Neither calculated nor measured, every value below is a machine-learned model's estimate of what the named method would find. Some random noise has been added.

For OsB2(210) (ruthenium diboride structure) coated with Ag(111), with S at 1/4 monolayer coverage at the boundary (remark: not checked against measurements), the ML-estimated r2SCAN relaxed work of separation is 1.1 J/m².
Going by ML-estimated HSE06, the pair binding energy for the 1NN complex of a single Ru atom replacing Ge with In on the Ge sublattice in SiGe, ordered as zinc blende (the real alloy is random) (remark: all defects neutral) should be 0.45 eV.
For reference, the ML-estimated HSE06 binding energy (cost of moving the two defects far apart, all species neutral) for an interstitial Mo atom and a single Ta interstitial side by side in CaF2 is about 0.2 eV.
In this work, the relaxed separation work for a film of NiAl(110) on rock salt-type VC(001) with 0.71 ML of C at the interface (remark: this method has passed no lab check, and failed one on pairs that react) at the ML-estimated r2SCAN+rVV10 level is 1.4 J/m².
The value we adopt for the ML-estimated r2SCAN work of separation (relaxed, with the impurity staying on whichever surface gives the lower energy) of the Cu(111)/ilmenite-type ZnTiO3(0001) junction incorporating 0.08 ML of F (remark: not checked against measurements) is 0.82 J/m².
With the ML-estimated r2SCAN+rVV10 functional, the interfacial work of separation for the Co(0001)/WSi2(001) (molybdenum disilicide structure) interface after the addition of Cl at a dose of 8.1e14 cm^-2 (remark: this method has passed no lab check, and failed one on pairs that react) works out to 0.49 J/m2.
